Machine-learning estimates, not calculations

| formula | symmetry | system | theory | remark | result |
|---|---|---|---|---|---|
| titanium nitride (TiN) | Fm-3m, No. 225 | V_Ti-mediated Li_Ti diffusion, rock-salt | ML-predicted DFT (r2SCAN) | - | migration barrier 2.99 eV |
| boron arsenide (BAs) | F-43m, No. 216 | germanium diffusing interstitially, zinc-blende, charge state +2 | ML-predicted DFT (r2SCAN) | - | migration barrier 1.92 eV |
| monoclinic hafnia | P2_1/c, No. 14 | lithium–iron complex (Li_i–Fe_Hf) | estimated hybrid DFT (HSE06) | shallow levels aren't counted | transition level above valence band (+1/0) 0.82 eV |
| boron nitride (BN) | F-43m, No. 216 | ruthenium diffusing interstitially, zinc-blende, charge state +1 | estimated DFT (r2SCAN) | - | migration barrier 1.57 eV |
| ZrSiO4 | I41/amd | Cu on Si's site next to Sr on Zr's site | ML-estimated hybrid DFT (HSE06) | shallow levels aren't counted | transition level above valence band (-2/-3) 2.21 eV |
| hexagonal gallium nitride | - | zinc–copper complex (Zn_Ga–Cu_Ga) | surrogate hybrid DFT (HSE06) | shallow levels aren't counted | transition level above valence band (+1/0) 0.02 eV |
| alpha-Al2O3 | R-3c | Sc on Al's site next to a vacancy of O | surrogate hybrid DFT (HSE06) | - | binding energy (positive if they attract) (Fermi level at the valence band's top) 0.13 eV |
| w-aluminum nitride | - | complex formed by an interstitial vanadium atom and arsenic replacing nitrogen | ML-hybrid DFT (HSE06) | - | binding energy (positive if they attract) (As_N(0) + vanadium_i(+1) → As_N–vanadium_i(+1)) 0.58 eV |